## La2PrAs3ClO10 [P1]
ML-r²SCAN+rVV10 results
elastic shear modulus: 32.0 GPa

## Hf<sub>3</sub>InN [Pm-3m, #221]
ML-PBEsol results
elastic shear modulus: 41.6 GPa

## rhombohedral Y2Pt6ZnB [R-3m]
ML-r2SCAN results
elastic shear modulus: 53 GPa

## Ba<sub>4</sub>Dy<sub>4</sub>Hf<sub>3</sub>Cu<sub>2</sub>O<sub>18</sub> [P-1, #2]
ML-r²SCAN+rVV10 results
elastic shear modulus: 75 GPa